# Properties predicted by machine learning (not calculations)

BaSO3 (space group R3c) by ML-r2SCAN with spin–orbit coupling -> spin-splitting coefficient αVB 0.0623 eV Å
C8H7NO6 (space group P2_1/m, #11) by ML-r2SCAN with spin–orbit coupling -> spin-splitting coefficient αVB 0.0000 eV Å
Tl2(SeH)Cl (space group P2_1/m, #11) by ML-r2SCAN with spin–orbit coupling -> spin-splitting coefficient αVB 0.0000 eV Å
BaNdNaTe3 (space group Pnma) by ML-r2SCAN with spin–orbit coupling -> spin-splitting coefficient αVB 0.0000 eV Å
PdOsO4 (space group I4_1/a, #88) by ML-r2SCAN with spin–orbit coupling -> spin-splitting coefficient αVB 0.0000 eV Å
RbCaHgBi (space group F-43m, #216) by ML-r2SCAN with spin–orbit coupling -> spin-splitting coefficient αVB 0.7082 eV Å
Rb2KSn2Cl7 (space group I4/m, #87) by ML-r2SCAN with spin–orbit coupling -> spin-splitting coefficient αVB 0.0000 eV Å
Si16H17BrO4 (space group P-62m, #189) by ML-r2SCAN with spin–orbit coupling -> spin-splitting coefficient αVB 0.0126 eV Å